# Estimates from a network trained on simulations for materials that may not exist

Formula	Symmetry	Case	Theory	Remark	(1+/0) donor level above the valence band [eV]
CaO (calcia)	Fm-3m, no. 225	N at the O position	ML-r²SCAN with HSE06 band edges	further charges may be stable	1.06
KY6TlSb2O15	C2/m	F on O's site	ML-hybrid DFT (HSE06)	further charges may be stable	3.03
AgO7ScV2	C2, no. 5	F at the O position	ML-hybrid DFT (HSE06)	further charges may be stable	1.92
ordered Mg0.5Cd0.5SnAs2	P-1, no. 2	Al at the Mg position	ML-hybrid DFT (HSE06)	further charges may be stable	0.71
Zn2SnO4	Cmmm	O vacancy	ML-hybrid DFT (HSE06)	further charges may be stable	2.05
N2O16PdS2V2	P1, no. 1	F at the O position	ML-hybrid DFT (HSE06)	further charges may be stable	0.93
ordered Mg0.5Zn0.5O	R-3m, no. 166	Fe at the Zn position	ML-hybrid DFT (HSE06)	further charges may be stable	2.60
Mo2Se3Sn10	P21/c, no. 14	vacancy on the Se sublattice	ML-r²SCAN with HSE06 band edges	further charges may be stable	0.23
Al2C3N6	R-3c, no. 167	O at the N position	ML-DD-RSH-CAM	further charges may be stable	3.76
AgSbSr	Pnma, no. 62	O at the Sb position	ML-r²SCAN with HSE06 band edges	further charges may be stable	0.08
AgHg2GaS4	I-42m	La on Hg's site	ML-r²SCAN with HSE06 band edges	further charges may be stable	1.18
InLa3N4	Cm, no. 8	N self-interstitial	ML-hybrid DFT (HSE06)	further charges may be stable	1.05